Au8Zn8Y3LaSr4 in P-6m2, (0001)-oriented surface by ML-r2SCAN meta-GGA -> work function 2.45 eV